# Predictions of a model fitted to DFT for known or invented materials

At the ML-HSE06 hybrid DFT level, interstitial B in hexagonal BN (P6_3mc) (remark: further charges may be stable) shows a transition level above valence band (+1/0) of 3.02 eV.
At the ML-HSE06 hybrid DFT level, Ni on Mg's site in MgF2 (P42/mnm) (remark: further charges may be stable) shows a transition level above valence band (+1/0) of 1.96 eV.